Pb5SnCl12 (space group C2/m), neutral Cl vacancy, Cl-rich
functional: ML-r²SCAN+rVV10
E_f: 3.2 eV